This document contains no calculations or measurements, only machine-learned estimates of what each named method would give. Some random noise has been added.

The pair dissociation energy (energy needed to split the neutral pair into isolated neutral defects) for the Zr-on-Si substitution and Al at a site normally held by Si on neighbouring sites in silicon, according to estimated HSE06, is about 0.5 eV.
The entry for the vacancy-dopant cluster Ge2AlV in silicon (remark: all defects neutral) records the estimated HSE06 overall binding energy as about 2.2 eV.
For a single Au atom replacing Si paired with the In-on-Si substitution at nearest-neighbour distance in SiGe, ordered as zinc blende (the real alloy is random), the neutral-state binding energy at the estimated HSE06 level of theory is 0.3 eV.
The estimated HSE06 result for the binding energy (separated minus paired, all defects neutral) of an extra Cr atom between lattice sites paired with substitutional Mn on the Ge site at nearest-neighbour distance in Ge is 2.8 eV.
The estimated HSE06 prediction for the neutral complex binding energy of a vacant Ge site and Br occupying one Ge site in adjacent positions in the SiGe, ordered as zinc blende (the real alloy is random) lattice is 2.7 eV.
The binding energy obtained with estimated HSE06 for the 1NN complex of the Ag interstitial with Cd substituting for Si in Si (remark: all defects neutral) is 1.80 eV.
Estimated HSE06 | the CGa2V cluster in silicon (remark: all defects neutral) | total cluster binding energy | 3.1 eV
For the nearest-neighbour configuration of the S-on-Si substitution and the V_Si defect in SiGe, ordered as zinc blende (the real alloy is random), estimated HSE06 gives the neutral-state binding energy as 2.47 eV.
Applied to the Ta interstitial added to a single N3V defect in Ge, estimated HSE06 gives the attachment energy (one extra neutral interstitial joining a neutral cluster, positive if bound) as 4.9 eV.
For the B_i defect with interstitial Cl as its nearest neighbour in Ge (remark: all defects neutral), we find the estimated HSE06 defect-defect binding energy to be 1.0 eV.
Going by estimated HSE06, the overall binding energy for the vacancy-centred BiBeV cluster in germanium (remark: all defects neutral) should be about 2.6 eV.
For the Sn2Si2V cluster in germanium, the total binding energy (neutral cluster relative to all its separate neutral parts, positive if bound) expected from estimated HSE06 is 1.20 eV.
Modelling interstitial Cu adjacent to the Pd_Ge substitutional defect in SiGe (F-43m) with estimated HSE06, one finds that the complex binding energy (sum of the two neutral formation energies minus that of the neutral pair) is 2.1 eV.
Evaluating the neutral complex binding energy for the Sr-on-Ge substitution as a nearest neighbour of a single Ag interstitial in germanium with estimated HSE06 gives 2.2 eV.
Question: For a pair of adjacent defects in germanium comprising Al at an interstitial site and Pt at a site normally held by Ge, what is the pair binding energy (energy of the isolated neutral defects minus that of the neutral pair) in estimated HSE06? Answer: about 2.44 eV.
The entry for the nearest-neighbour configuration of a single F atom replacing Si and substitutional Te in Si records the estimated HSE06 association energy (energy released on pairing, with all species neutral) as 2.04 eV.
